{"compound": "Y9Ag7S17", "space_group": "P3m1, No. 156", "method": "ML-DD-r2SCANH with spin-orbit coupling", "estimated E_gap [eV]": 2.95}
{"compound": "Al2Ge4O11", "space_group": "Pbcm, No. 57", "method": "ML-DFT-HSE06", "estimated E_gap [eV]": 4.71}
{"compound": "Si2S", "space_group": "Cmcm, No. 63", "method": "ML-DFT-HSE06", "estimated E_gap [eV]": 0.55}
{"compound": "Cu5BO3Se", "space_group": "P1", "method": "ML-DFT-HSE06", "estimated E_gap [eV]": 1.25}
{"compound": "NaTl2Sb3O11", "space_group": "Pbcm, No. 57", "method": "ML-DFT-HSE06", "estimated E_gap [eV]": 1.81}
{"compound": "Sr3B4O9", "space_group": "Cmm2, No. 35", "method": "ML-DFT-HSE06", "estimated E_gap [eV]": 6.51}
{"compound": "Ac2O2(O2)", "space_group": "C2/m, No. 12", "method": "ML-DD-r2SCANH with spin-orbit coupling", "estimated E_gap [eV]": 6.31}
{"compound": "DyPt3B", "space_group": "P4mm, No. 99", "method": "ML-DFT-HSE06", "remark": "4f levels left out", "estimated E_gap [eV]": 0.00}
{"compound": "ScMgAu", "space_group": "P1, No. 1", "method": "ML-DFT-HSE06", "estimated E_gap [eV]": 0.00}
{"compound": "Ag3AsO4", "space_group": "P-43n, No. 218", "method": "ML-HSEsol", "estimated E_gap [eV]": 1.24}
{"compound": "Ca4SbRuV6O22", "space_group": "P1, No. 1", "method": "ML-DFT-HSE06", "estimated E_gap [eV]": 1.91}
{"compound": "Sr2Ti3O8", "space_group": "P6_3mc, No. 186", "method": "ML-DFT-HSE06", "estimated E_gap [eV]": 4.21}